Estimated by a model fitted to DFT

c-Si, complex of Ni on the Si sublattice and one N atom in an interstitial position at nearest-neighbour separation
functional: estimated HSE06
remark: shallow levels aren't counted
+1/0 thermodynamic level (from VBM): 0.36 eV

β-Si3N4, interstitial Li atom directly beside Fe on the Si sublattice
functional: ML-HSE06
remark: shallow levels aren't counted
thermodynamic +1/0 level above the valence band: 0.44 eV

quartz-type GeO2, Ti at a site normally held by Ge with Hf at a site normally held by Ge as its nearest neighbour
functional: ML-predicted HSE06
remark: shallow levels aren't counted
transition level above valence band (+1/0): 0.59 eV

m-HfO2, one In atom in place of a host Hf atom and the Hf_O substitutional defect on neighbouring sites
functional: estimated HSE06
remark: shallow levels aren't counted
(0/-1) level measured from the valence band maximum: 4.1 eV

2H-MoS2, Si on Mo's site next to interstitial O
functional: ML-estimated HSE06
remark: shallow levels aren't counted
0/-1 level relative to the VBM: 0.47 eV

wurtzite AlN, complex of an extra, interstitial Fe atom and interstitial Na
functional: ML-estimated HSE06
remark: shallow levels aren't counted
location of ε(+1/-1) above the valence band edge: 5.3 eV

4H-SiC (P63mc), complex of the Mg_Si substitutional defect and the B_C substitutional defect at nearest-neighbour separation
functional: ML-HSE06
remark: shallow levels aren't counted
ε(0/-1) − E_V: 0.86 eV

Hf0.5Zr0.5O2 in hafnia's polar orthorhombic form, with Hf and Zr in alternate (001) planes, V_Hf vacancy next to interstitial N
functional: ML-predicted HSE06
remark: shallow levels aren't counted
location of ε(-1/-2) above the valence band edge: 2.32 eV